* Sn(100)–WO₃(001) interface: ML-r2SCAN+rVV10 with HSE06 band edges barrier height ΦBn 0.21 eV
* Ag1 Hg1 Li1 Se2 (P3m1): ML-HSE06 predicted energy gap 0.31 eV
* Al2Ge2O7 (Fd-3m), interstitial H: ML-HSE06 (remark: further charges may be stable) transition level ε(1+/0) measured from the VBM 4.57 eV
* Nb3Co (Pm-3n), Nb migration by the vacancy mechanism, path: the easiest: ML-r2SCAN on a learned potential's paths migration barrier 0.57 eV
* KScO2 (R-3m): ML-HSE06 optical permittivity ε_opt 3.40
* Bi3 Ge3 O1 (P6₃/m), neutral Bi vacancy (V(Bi)), Bi-rich: ML-r2SCAN+rVV10 formation enthalpy 0.68 eV
* Cs2 La1 Np1 O6 (Fm3̄m): ML-HSE06 predicted energy gap 3.04 eV
* amorphous Si69Ti31 oxynitride with 38% N: ML-r2SCAN (remark: a learned potential made the glass) energy of formation (E_form) -2.16 eV/atom
* P-6m2 WC(10-10) on Fm-3m Ba2MgWO6(100): ML-r2SCAN+rVV10 (remark: this method failed a lab check) work per unit area to separate the interface into two free surfaces 1.38 J m-2
* a-Zr₀.₈Ca₀.₂O₁.₅₄N₀.₁₇/GaN insulator-semiconductor interface: ML-r2SCAN with hybrid band edges (remark: a learned potential made the glass; this method failed a lab check) conduction band offset of the insulator with respect to the semiconductor 1.35 eV
* Ba1 In2 O4 (Pnma), (100) surface, from the bulk band edges: ML-r2SCAN VBM depth below vacuum 3.96 eV
* monolayer α-In₂Se₃ (octahedral In down) supported on NiSi₂(110): ML-r2SCAN+rVV10 energy per unit area to separate the interface into unrelaxed slabs 0.71 J m-2
* Cd1 Li2 Mg4 S6 (I4̄), (100) surface: ML-r2SCAN surface formation energy 0.71 J m-2
* As1 Nb1 (Pnma), (011) surface: ML-PBEsol surface formation energy 1.65 J m-2
* a-Y₂O₃-SiO₂-MgO (34 mol% MgO and 25.8 mol% Y₂O₃, balance SiO₂): an ML model of a learned potential mass per unit volume 3.90 g/cm³
* Bi3 S1 Te2 (P3̄m1): ML-r2SCAN G 15.2 GPa
* Ir1 Sr1 Zn2 (Cmcm), (113) surface: ML-r2SCAN electron work function 3.33 eV
* ordered Mg₀.₁₂₅Zn₀.₈₇₅Te₀.₃₇₅S₀.₆₂₅ (C222), S/Te site exchange, charge: 0: ML-r2SCAN site-exchange energy for two neighboring atoms -0.17 eV
* Bi1 C1 La2 Mg1 (P4/mmm): ML-r2SCAN intraband plasma frequency 3.44 eV
* As in Cu at 500 K: ML-r2SCAN Gibbs energy of GB segregation -0.62 eV
* amorphous Ge16Si23S26Se35: ML-r2SCAN+D3 (remark: a learned potential made the glass) energy of formation (E_form) -0.37 eV/atom
* Cd1 Ni1 O6 Si2 (Cm): ML-r2SCAN+U average electron effective mass 0.48 m0
* La17 O43 Pb5 V5 (Cm): ML-r2SCAN predicted energy gap 3.05 eV
* Im-3m Fe(110) on F-43m BeSe(110), fit 2: ML-r2SCAN+rVV10 (remark: this method failed a lab check) work per unit area to separate the interface into two free surfaces 1.64 J m-2
* Co1 Mg4 Nd1 (Pmma), (100) surface: ML-r2SCAN electron work function 3.32 eV
* Be1 Cd1 Te2 (Pna2₁): ML-r2SCAN low-frequency dielectric constant 9.8
* Si(111) with a Sc₅Si₃ overlayer, with As segregation: ML-r2SCAN interfacial energy 0.24 J m-2
* Cu1 F2 Li1 Te5 Zn1 (P1): ML-HSE06 predicted energy gap 0.88 eV
* YBi15S24 (Pm): ML-r2SCAN, averaged at 300 K, over all directions avg. mh* 1.44 m0
* Ag5 Au5 Mg3 Y4 (P4₁2₁2): ML-r2SCAN formation energy -0.57 eV/atom
* a-Hf₀.₈Nb₀.₂O₂.₁/InGaAs₂ insulator-semiconductor interface: ML-r2SCAN with hybrid band edges (remark: a learned potential made the glass; this method failed a lab check) conduction band offset of the insulator with respect to the semiconductor 2.24 eV
* O2 Sc2 Se1 (Immm), O interstitial (Oᵢ): ML-r2SCAN with HSE06 band edges (remark: further charges may be stable) transition level ε(1+/0) measured from the VBM 0.16 eV